Machine-learning estimates for real and hypothetical materials (not calculations)

formula; method; remark; ideal work of separation [J m-2]
Tl(0001)/Ni2Si(101) interface; ML-r2SCAN+rVV10; this method failed a lab check; 1.72